Within an ML model of the study of a defect (r2SCAN+rVV10, against HSE06's band edges), interstitial Cu in CsPt2Se3 (space group R-3m) (remark: further charges may be stable) is found to have an energy of formation of the defect with the Fermi energy at the gap centre, in the growth limit that favours it of 1.15 eV.
barium hydride (space group Pnma) (evaluated at temperature T = 300 K) was studied in ML-r²SCAN, where its isotopically pure lattice thermal conductivity equals 5.7 W/m·K.
Within ML-r2SCAN+rVV10, Rb2SnTe4 (space group C2/m) is found to have a formation energy of -0.70 eV per atom.
Within ML-r²SCAN, largely disordered Al3Co on amorphous ZrO2 with 4.5 O/nm² between them (remark: a learned potential made the glass) is found to have a work of adhesion Wad for rigid separation of 3.31 J m-2.
NbLu on amorphous HfO2 was studied in ML-r²SCAN (remark: a learned potential made the glass; this method failed a lab check), where its effective work function (EWF) equals 3.33 eV.
Within an ML model of the study of a defect (r2SCAN, against HSE06's band edges, with one trapped carrier's self-interaction removed), interstitial Li in HfZr3O8 (space group P1) (remark: further charges may be stable) is found to have an energy of formation of the defect with the Fermi energy at the gap centre, in the growth limit that favours it of -0.08 eV.
CdIn4As4SeS (space group P2/m) was studied in ML-r²SCAN, where its r2SCAN electronic dielectric constant equals 10.9.
Within ML-r2SCAN+rVV10, BaHfNiS3 (space group P21/m) is found to have a plasma energy ħω_p of 0.82 eV.